Machine-learning estimates, not calculations

Formula, Functional, Remark, Work of separation [J/m²]
P4/mmm MnPt(001) on I4/mmm Ba2ZrO4(001), estimated r²SCAN+rVV10, this method failed a lab check: work of separation, 1.2
Pm-3m TmIn3(100) on Pm-3m NdZn(100), estimated r²SCAN+rVV10, -, 2.2